About these data: all values are estimated by a machine-learned model of the named method and are neither calculated nor measured. Some random noise has been added.

The ML-HSE06 result for the sequential binding energy (energy with which the preformed neutral cluster holds one further neutral interstitial) of the vacancy-dopant cluster Te2V in Ge after capturing one lithium atom in an interstitial position is about 1.3 eV.
Method: ML-HSE06; property: E_b (neutral pair from neutral constituents, energy released on pairing); structure: a bromine–carbon defect pair (Br_N–C_N) in h-boron nitride (P6_3/mmc, No. 194); value: about 4.8 eV.
Next is substitutional manganese complexed with substitutional strontium in diamond-cubic Ge, where ML-HSE06 puts the association energy (neutral pair from neutral constituents, > 0 is attractive) at 1.6 eV.
For the pair binding energy (neutral defects, positive means attraction) of a complex of a substitutional cadmium impurity at the germanium site and a vacant oxygen site in tetragonal germanium dioxide, ML-HSE06 yields 4.0 eV.
The ML-r2SCAN data give the dopant segregation energy (positive if the dopant prefers the semiconductor interior to every interface site) for an interface between Ga₂O₃ and Si(001) containing the Ni_i defect (remark: an idealized interface; a learned potential made the glass) as 0.0 eV.
For the binding energy (neutral defects, energy released on pairing) for a pair made of the Na interstitial and the Pt interstitial in α-quartz GeO2 (P3121, trigonal), the ML-HSE06 value is 1.48 eV.
The association energy (neutral pair from neutral constituents, energy released on pairing) obtained with ML-HSE06 for Bi on Zn's site next to interstitial O in ZnTe (F-43m) is 1.9 eV.
Modelling an extra palladium atom between lattice sites added to a complex of one vacancy and one C on adjoining lattice sites in diamond cubic Si (Fd-3m) with ML-HSE06, one finds that the interstitial binding energy (relative to the existing neutral cluster and a distant neutral interstitial, positive if bound) is 4.52 eV.
Using ML-r2SCAN, we find that the relaxed interfacial work of separation for Al-terminated Ti₂AlN(0001) coated with Cu₃Au(111), with 11.1 atoms of titanium per square nanometre at the boundary (remark: not checked against measurements) is 3.25 J/m2.
The ML-HSE06 functional places the pair binding energy for neutral pair from neutral constituents (energy cost of separating the pair) for a defect pair of a niobium substitutional and sodium in an interstitial position (Nb_C–Na_i) in diamond (C) at 1.68 eV.
For the pairing energy (energy cost of separating the pair) for neutral pair from neutral constituents for In on Zn's site next to P on Te's site in ZnTe (F-43m), the ML-HSE06 value is 2.2 eV.
Method: ML-r2SCAN+rVV10; property: interfacial work of separation (both surfaces relaxed, impurity retained by the one that binds it more strongly); structure: Sn(100)/Mo₂N(100) with 3.0 atoms of chlorine per square nanometre between film and substrate (remark: this method has passed no lab check, and failed one on pairs that react); value: 1.20 J/m2.
